tetragonal AgIn5Se8(001)/CaCu5-type ThIr5(10-10) interface by ML-r²SCAN+rVV10 (remark: this method failed a lab check) -> work of separation W_sep 2.18 J/m^2
Zn2V2O7 (P21/c), neutral O vacancy, O-rich by ML-r²SCAN+U -> formation enthalpy 3.87 eV